ML-r2SCAN+rVV10 gives the IrO$_2$(110)/monolayer phosphorene junction a unrelaxed work of separation of 2.65 J/m².

ML-r2SCAN+rVV10 gives SnLa8Se (I4) a bulk modulus of 36.2 GPa.

ML-r2SCAN+rVV10 gives Cmmm BiTi$_8$O$_7$(010) covered by R$\bar{3}$m RbSmO$_2$(0001) (remark: this method failed a lab check) a work of separation of 0.32 J/m².

ML-r2SCAN predicts that Ir$_5$Sn$_6$Bi (I4mm) has a resistivity at 300 K of 68 μΩ cm.

ML-HSE06+SOC predicts that the AlAsP (P content 12.5%)–Al$_{0.5625}$Ga$_{0.4375}$As$_{0.5625}$P$_{0.4375}$ heterointerface, (110) orientation, at the in-plane lattice constant of GaP$_{0.9375}$Sb$_{0.0625}$ (remark: this method failed a lab check) has a hole barrier from the first layer into the second of -0.03 eV.

ML-r2SCAN gives a-ZrO$_2$ covered by crystalline Mo$_3$Ti (remark: a learned potential made the glass; this method failed a lab check) an effective work function of 3.83 eV.

an ML model of the study of a defect (r2SCAN, against HSE06's band edges) predicts that H at an interstitial site in Li$_2$BaSn$_2$Te$_4$ (R$\bar{3}$m) (remark: further charges may be stable) has a defect's formation energy in mid-gap, under the growth that favours it of 1.54 eV.

ML-r2SCAN gives the (210) surface of Ir$_3$Ge (Pm$\bar{3}$n) a work function of 4.99 eV.

ML-r2SCAN+rVV10 with HSE06 band edges gives Cd at the Ag position in Na$_4$Ag$_2$AsP (Amm2) (in the growth that favours it most) (remark: further charges may be stable) a formation energy with Fermi level in mid gap of 0.71 eV.

ML-r2SCAN+U gives Ti$_2$GeTc$_3$O$_{12}$ (R3m) a hole mass of 4.2 m_e.

ML-r2SCAN predicts that SrLa3Ge2 (Pmc21) has a plasma frequency of 1.38 eV.

ML-r2SCAN predicts that BaAuGe (P6$_3$/mmc) has a plasma frequency of 4.00 eV.

ML-r2SCAN+rVV10 predicts that Ca2GeSe3 (Cm) (remark: without LO-TO splitting) has a highest zone-center phonon of 220 cm-1.

ML-r2SCAN with HSE06 band edges gives VIr on AlN(0001) (remark: this method failed a lab check) an electron barrier of 3.17 eV.

ML-r2SCAN+rVV10 with HSE06 band edges predicts that RuAl(110) deposited on ZnO(11$\bar{2}$0) (wurtzite structure) has an electron barrier of -0.04 eV.

ML-r2SCAN predicts that a-ZrO$_2$ covered by Ag$_3$Tl (remark: a learned potential made the glass) has a unrelaxed work of separation of 0.39 J/m².

ML-HSE06+SOC predicts that In0.8125Ga0.1875P/In0.1875Ga0.8125As on Zn0.625Cd0.375Se(001) (remark: this method failed a lab check) has a hole barrier from the first layer into the second of -0.48 eV.

ML-r2SCAN predicts that Y$_2$Hf$_3$Ge$_4$ (P4$_1$2$_1$2) has a shear modulus of 70 GPa.

ML-r2SCAN+rVV10 with HSE06 band edges predicts that Fm$\bar{3}$m GeTe(111) on P$\bar{3}$1m PbSb$_2$O$_6$(10$\bar{1}$1) has a valence offset (film less substrate) of 2.77 eV.

ML-r2SCAN+rVV10 gives Ta$_4$Cu$_{20}$Po$_3$TeS$_4$ (Amm2) an estimated band gap of 0.00 eV.

ML-r2SCAN gives Rb4Be4Ge3As3P5 (P2221) (remark: without LO-TO splitting) a highest zone-center phonon of 570 cm-1.

ML-r2SCAN predicts that MgAl$_2$TiSe$_6$ (P$\bar{3}$m1) has an estimated band gap of 0.40 eV.

ML-r2SCAN gives ScVSi (Pnma) a shear modulus of 70 GPa.

ML-r2SCAN+rVV10 gives Ti$_3$V$_9$RuSe$_6$S (R$\bar{3}$) a plasma frequency of 1.42 eV.